Estimated by a model fitted to DFT

{"compound": "cubic InP(111)B with a trigonal CaCd2Sb2(0001) overlayer", "method": "ML-r2SCAN+rVV10", "W_sep [J/m^2]": 1.1}
{"compound": "η′-Cu6Sn5(001) with a face-centered cubic Ni(111) overlayer", "method": "ML-r2SCAN+rVV10", "W_sep [J/m^2]": 2.9}
{"compound": "hexagonal ScB2(0001) with an orthorhombic PtGe2(101) overlayer", "method": "ML-r2SCAN+rVV10", "W_sep [J/m^2]": 3.5}
{"compound": "orthorhombic Pd3B(001) with a hexagonal NbSi2(10-10) overlayer", "method": "ML-r2SCAN+rVV10", "W_sep [J/m^2]": 3.3}
{"compound": "tetragonal SrHBr(001) with a rhombohedral TlBiS2(10-14) overlayer", "method": "ML-r2SCAN+rVV10", "W_sep [J/m^2]": 0.4}
{"compound": "tetragonal Zr2Si(211) with a rhombohedral Bi4Se3(0001) overlayer", "method": "ML-r2SCAN+rVV10", "W_sep [J/m^2]": 2.1}
{"compound": "tetragonal Ba2ZnN2(110) with a cubic YP(100) overlayer", "method": "ML-r2SCAN+rVV10", "remark": "this method failed a lab check: work of separation", "W_sep [J/m^2]": 1}
{"compound": "zinc-blende BeTe(110) with a rhombohedral Cs2O(10-14) overlayer", "method": "ML-r2SCAN+rVV10", "W_sep [J/m^2]": 0.4}
{"compound": "orthorhombic CaZrO3(010) with an orthorhombic Cr3C2(001) overlayer", "method": "ML-r2SCAN+rVV10", "remark": "this method failed a lab check: work of separation", "W_sep [J/m^2]": 2.2}
{"compound": "Fm-3m NaF(100) on Pca21 HfO2(110)", "method": "ML-r2SCAN+rVV10", "W_sep [J/m^2]": 1.1}
{"compound": "cubic ScAuSn(100) with a tetragonal SrNb4O6(001) overlayer", "method": "ML-r2SCAN+rVV10", "remark": "this method failed a lab check: work of separation", "W_sep [J/m^2]": 1.2}
{"compound": "rhombohedral BiI3(0001) with a monoclinic NbTe2(20-1) overlayer", "method": "ML-r2SCAN+rVV10", "remark": "this method failed a lab check: work of separation", "W_sep [J/m^2]": 0.2}